Ca$_{8}$Ir$_{2}$Ga (space group C2/m); ML-r2SCAN; plasma energy 2.24 eV
Hf6Al9MoW2 (space group I4/mcm); ML-r2SCAN; plasma energy 2.31 eV
Ta4W2Si3N3 (space group C2/c); ML-r2SCAN; plasma energy 4.08 eV
CaRu$_{2}$In$_{2}$B (space group P4/mmm); ML-r2SCAN; plasma energy 3.61 eV
Sc$_{2}$Ga$_{3}$Cu$_{4}$Ag (space group Pca2$_{1}$); ML-r2SCAN; plasma energy 4.32 eV
BaMgAu2 (space group Pnma); ML-r2SCAN; plasma energy 3.25 eV
Sr7CoB7As21Os3 (space group Pmmm); ML-r2SCAN; plasma energy 1.90 eV
Hf$_{4}$InC$_{2}$Bi (space group P4/mbm); ML-r2SCAN; plasma energy 4.27 eV
YLa$_{3}$ (space group Cmcm); ML-r2SCAN; plasma energy 2.77 eV
In$_{5}$GaSnSb$_{2}$Se$_{2}$ (space group I$\bar{4}$2m); ML-r2SCAN; r2SCAN plasma frequency 0.84 eV
Ba$_{2}$Ni$_{3}$Ga$_{5}$ (space group Ibam); ML-r2SCAN; plasma energy 2.77 eV
Ru$_{3}$Au$_{5}$ (space group C2/m); ML-r2SCAN; plasma energy 4.04 eV
LaRh$_{6}$Al$_{4}$ (space group P$\bar{6}$m2); ML-r2SCAN; plasma energy 3.52 eV
ZrMnNi18Sb4 (space group P-3); ML-r2SCAN; plasma energy 2.26 eV
TiCo$_{2}$Ge$_{2}$ (space group Pbcm); ML-r2SCAN; plasma energy 2.05 eV
Ti$_{12}$Tl$_{5}$C$_{8}$ (space group R3m); ML-r2SCAN; plasma energy 2.91 eV